| formula | symmetry | system | functional | remark | (0/1-) defect level above the top of the valence band [eV] |
|---|---|---|---|---|---|
| BeCr2S4 | Fd-3m | interstitial S | ML-DD-RSH-CAM | further charges may be stable | 2.24 |
| C | Fd-3m | interstitial H | ML-r²SCAN with HSE06 band edges | further charges may be stable | 3.47 |
| KTcO4 | I41/a | Ru on Tc's site | ML-r²SCAN with HSE06 band edges | further charges may be stable | 3.43 |
| AlSb | F-43m | Zr on Al's site | ML-DD-RSH-CAM | further charges may be stable | 1.43 |
| zinc-blende magnesium telluride | - | Li_Mg | ML-r²SCAN+rVV10 with HSE06 band edges | further charges may be stable | 0.79 |
| monoclinic Hf3Sn2Se8 (hafnium tin selenide) | C2/m | Y_Hf | ML-r²SCAN+rVV10 with HSE06 band edges | further charges may be stable | 0.00 |
| Ga2AlSb3 | I-4m2 | Zn on Al's site | ML-r²SCAN+rVV10 with HSE06 band edges | further charges may be stable | 0.00 |
| monoclinic Ba2B4Se13 | P2_1/c | F_Se | ML-r²SCAN with HSE06 band edges | further charges may be stable | 0.77 |
| Gd3AlO6 | Cmc21 | Zr on Gd's site | ML-DD-RSH-CAM | further charges may be stable | 6.64 |
| monoclinic C10H12La2O16 | P2_1/c | V_H | ML-HSE | further charges may be stable | 3.68 |
| tetragonal Zn2GeSiP4 | I-4 | C_P | ML-r²SCAN with HSE06 band edges | further charges may be stable | 0.03 |
| tetragonal zinc silicate (Zn2SiO4) | I-42d | N_O | ML-HSE | further charges may be stable | 2.99 |
| tetragonal hafnium silicate (HfSiO4) | I4_1/amd | Mn_Si | ML-r²SCAN with HSE06 band edges | further charges may be stable | 2.86 |
| Mg3V2O8 | R-3m | Cu on Mg's site | ML-HSE | further charges may be stable | 3.40 |
| trigonal Ba3Y2MoO9 (barium yttrium molybdenum oxide) | P-3m1 | V_Ba | ML-r²SCAN with HSE06 band edges | further charges may be stable | 0.74 |
| antiperovskite K3OI | - | V_I | ML-HSE | further charges may be stable | 2.15 |
| cubic ordered Ga0.75Al0.25P | P-43m | O_P | ML-HSE | further charges may be stable | 1.62 |
| CaMgSnO4 | Imma | Sn vacancy | ML-r²SCAN with HSE06 band edges | further charges may be stable | 2.03 |
| hexagonal MoWSe2S2 | P-6m2 | Nb_W | ML-DD-RSH-CAM | further charges may be stable | 0.06 |
| orthorhombic ScInS3 (scandium indium sulfide) | Cmc2_1 | Mg_Sc | ML-HSE | further charges may be stable | 0.16 |
| cubic KCs2BAs2 | F-43m | V_K | ML-HSE | further charges may be stable | 0.30 |
| tetragonal BaReF8 (barium rhenium fluoride) | P4/nmm | K_Ba | ML-r²SCAN | further charges may be stable | 1.44 |
| cubic ordered Ga0.875Al0.125P | F-43m | Cr_Al | ML-DD-RSH-CAM | further charges may be stable | 1.13 |
| trigonal TlAgZn14S16 (thallium silver zinc sulfide) | P3m1 | V_S | ML-DD-RSH-CAM | further charges may be stable | 2.16 |
| Li8N2Te | I41md | Si on N's site | ML-r²SCAN with HSE06 band edges | further charges may be stable | 2.11 |
| hexagonal ordered Sr0.5Ca0.5P | P-62m | O_P | ML-DD-RSH-CAM | further charges may be stable | 0.38 |
| tetragonal ZnGeSb2 | I-42d | Al_Ge | ML-r²SCAN with HSE06 band edges | further charges may be stable | 0.01 |
| tetragonal Al4CdAs4Te | I-4 | V_As | ML-DD-RSH-CAM | further charges may be stable | 1.41 |
| ScVWO7 | Cm | Si on V's site | ML-r²SCAN with HSE06 band edges | further charges may be stable | 1.34 |
| hexagonal AcO3H3 | P6_3/m | N_O | ML-HSE | further charges may be stable | 2.50 |
| hexagonal aluminum nitride (AlN) | P6_3mc | Si_N | ML-PBE0 | further charges may be stable | 3.20 |
| orthorhombic Ba2LaAlTe5 (barium lanthanum aluminum telluride) | Cmc2_1 | Ba_La | ML-HSE | further charges may be stable | 0.16 |